Values estimated by a neural network for known or invented materials (not calculations)

Formula	Method	Remark	Static relative permittivity
82SiO2-13TiO2-5CaO glass (mol%)	ML-DFT (r2SCAN)	a learned potential made the glass	5.05
amorphous In41Zn32Si20Sn7 oxide	ML-DFT (r2SCAN)	a learned potential made the glass	12.5
amorphous Zr42Si38Al20 oxide	ML-DFT (r2SCAN)	a learned potential made the glass	10.8
62ZnO-21SnO2-17WO3 glass (mol%)	ML-DFT (r2SCAN)	a learned potential made the glass	14.7
amorphous Si69Zr21B10 oxide	ML-DFT (r2SCAN)	a learned potential made the glass	5.68
amorphous Si50Ge50 oxynitride with 50% N	ML-DFT (r2SCAN)	a learned potential made the glass	7.7
92Ta2O5-8Lu2O3 glass (mol%)	ML-DFT (r2SCAN)	a learned potential made the glass	18.3
amorphous B66P23Lu11 oxide	ML-DFT (r2SCAN)	a learned potential made the glass	4.79
amorphous Hf51Fe30Si19 oxynitride with 24% N	ML-DFT (r2SCAN)	a learned potential made the glass	16.7
Zr28As8S33Nb31 glass	ML-DFT (r2SCAN)	a learned potential made the glass	20.3
Ge18Sb11Te51Se20 glass	ML-DFT (r2SCAN)	a learned potential made the glass	24.2
Ba55N45 glass (density 2.428 g/cm³)	ML-DFT (r2SCAN)	a learned potential made the glass	17.9
Si0.7P0.13Hf0.12Y0.05O1.458N0.388 glass	ML-DFT (r2SCAN)	a learned potential made the glass	6.48
48Al2O3-31Y2O3-21Nb2O5 glass (mol%)	ML-DFT (r2SCAN)	a learned potential made the glass	15.2
Si0.86B0.14O1.089N0.561 glass	ML-DFT (r2SCAN)	a learned potential made the glass	5.01
70.1SiO2-13B2O3-16.9HfO2 glass (mol%)	ML-DFT (r2SCAN)	a learned potential made the glass	4.95
amorphous Si54Al34Ti12 oxide	ML-DFT (r2SCAN)	a learned potential made the glass	5.92
Si0.65Zr0.25Ca0.1O0.797N0.735 glass	ML-DFT (r2SCAN)	a learned potential made the glass	11.6
amorphous Si47Sr34Al10B9 oxide	ML-DFT (r2SCAN)	a learned potential made the glass	7.7
amorphous Zn46Mg35Ta19 oxide	ML-DFT (r2SCAN)	a learned potential made the glass	14.2
70.4SiO2-11.7Al2O3-17.9HfO2 glass (mol%)	ML-DFT (r2SCAN)	a learned potential made the glass	5.85
amorphous Si65N25Ca10 oxynitride with 17% N	ML-DFT (r2SCAN)	a learned potential made the glass	6.67
70.1SnO2-18.2P2O5-11.7Ga2O3 glass (mol%)	ML-DFT (r2SCAN)	a learned potential made the glass	10.5
amorphous Si62Sr38 oxynitride with 93% N	ML-DFT (r2SCAN)	a learned potential made the glass	11.6
Al0.78B0.22O0.475N0.683 glass	ML-DFT (r2SCAN)	a learned potential made the glass	8.9
69.4SiO2-10.6La2O3-7.1Al2O3-12.9ZrO2 glass (mol%)	ML-DFT (r2SCAN)	a learned potential made the glass	8.9
Sb15Al8Se64Te13 glass	ML-DFT (r2SCAN)	a learned potential made the glass	19.6
47.4Bi2O3-25P2O5-27.6WO3 glass (mol%)	ML-DFT (r2SCAN)	a learned potential made the glass	18.6
amorphous Si54Fe28Nb18 oxynitride with 18% N	ML-DFT (r2SCAN)	a learned potential made the glass	9.0
66.7SiO2-27.3Al2O3-6K2O glass (mol%)	ML-DFT (r2SCAN)	a learned potential made the glass	5.47
Ga0.65Al0.23Y0.12O0.396N0.736 glass	ML-DFT (r2SCAN)	a learned potential made the glass	13.4
Si14As13Se73 glass	ML-DFT (r2SCAN)	a learned potential made the glass	7.6